{"formula": "a-HfSiAsSb (atomic ratio Hf:Si:As:Sb = 56:19:21:4)", "xc": "ML-r2SCAN with HSE06's shift", "remark": "a learned potential made the glass; this method failed a lab check", "predicted optical band gap Eg from the Tauc plot [eV]": 2.74}
{"formula": "In3MgGa6(103) surface", "sg": "P4mm, no. 99", "xc": "ML-r2SCAN", "surface energy [J m-2]": 0.45}